Machine-learning estimates, not calculations

1. monoclinic HfO2 in P21/c, N on O's site next to Re on Hf's site: ML-estimated HSE06 (remark: shallow levels aren't counted) ε(+2/+1) referenced to the valence band edge 2.45 eV